Y4InCSN [I-4m2] by ML-r2SCAN => lowest plasmon energy ħω_pl 13.5 eV
LaNi3P [P4mm] by ML-r2SCAN => lowest plasmon energy ħω_pl 14.4 eV
La2NiGeSi [C2/m] by ML-r2SCAN => lowest plasmon energy ħω_pl 13.4 eV
La2Pt4InGa3 [P21/m] by ML-r2SCAN => lowest plasmon energy ħω_pl 13.0 eV
La4Ni2Zn3 [C2/m] by ML-r2SCAN => lowest plasmon energy ħω_pl 11.8 eV
Fr3Sc8In6Sn3Pt [Cmcm] by ML-r2SCAN => lowest plasmon energy ħω_pl 11.1 eV
LaMgTa3 [I-4m2] by ML-r2SCAN => lowest plasmon energy ħω_pl 14.9 eV
SrNiAl4 [Pmma] by ML-r2SCAN => lowest plasmon energy ħω_pl 13.8 eV
TiFe6Ni6B6 [C2/c] by ML-r2SCAN => lowest plasmon energy ħω_pl 20.1 eV
Zn2CuIr3 [P-3] by ML-r2SCAN => lowest plasmon energy ħω_pl 19.3 eV
Sc2CuGa8 [P4/mmm] by ML-r2SCAN => lowest plasmon energy ħω_pl 14.5 eV
Nb3Ge2 [P4/mbm] by ML-r2SCAN => lowest plasmon energy ħω_pl 20.2 eV
Rh2TlIn2 [P4/mbm] by ML-r2SCAN => lowest plasmon energy ħω_pl 11.9 eV
Au2Cd3 [P-3m1] by ML-r2SCAN => lowest plasmon energy ħω_pl 8.4 eV
AgZnZr3 [P21/m] by ML-r2SCAN => lowest plasmon energy ħω_pl 14.4 eV
Hf6BP2 [P-62m] by ML-r2SCAN => lowest plasmon energy ħω_pl 19.5 eV